ML estimates for real and hypothetical materials.

Calculations on amorphous B₂O₃–SrO (78.6 mol% B₂O₃, 21.4 mol% SrO) with ML-r²SCAN+rVV10 (remark: a learned potential made the glass) yield a modulus of elasticity of 44.8 GPa.